Fr2Be3S4 (space group Ibam, orthorhombic), phosphorus substituting for francium (PFr) / ML-HSE06 (remark: further charges may be stable) / (0/−1) acceptor level above the valence band: 2.62 eV
Sc3Rh2In9 (space group Immm) / ML-r²SCAN / ωp: 3.04 eV